Learned estimates of DFT results for possibly hypothetical materials (not first-principles results):

tetragonal LaZn₉Al₂ (No. 141), V_Al⁰ center, aluminum chemical potential at its upper limit by ML-DFT-r2SCAN -> defect formation energy 0.6 eV
BaSrCaCl6 (P42/mcm) by ML-DFT-HSE06 -> estimated VBM–CBM gap 6.6 eV
amorphous Te17Ga15S68 by an ML model of a learned potential -> density (d) 3.3 g cm⁻³
rhombohedral Zr₃Co₄P₆Ru₈ (No. 166) by ML-DFT-r2SCAN -> elastic shear modulus 109 GPa
trigonal Mg₃TeSe₂ (No. 164), (12-32) surface plane by ML-DFT-r2SCAN -> surface formation energy 0.4 J m⁻²
cubic scandium oxide (100)/tetragonal Ga₂AsP(100) [zincblende (110)] heterojunction by ML-r2SCAN+rVV10 with HSE06 band edges -> hole barrier from Sc₂O₃ into Ga₂AsP -3.1 eV
Cmcm SrSn(010) on Pna21 MgGeN2(100) by ML-r2SCAN+rVV10 with HSE06 band edges (remark: this method failed a lab check) -> Schottky barrier height for electrons 1.8 eV
triclinic BaMg₇Sc₈Au₈ (No. 2) by ML-DFT-r2SCAN -> bulk modulus 68 GPa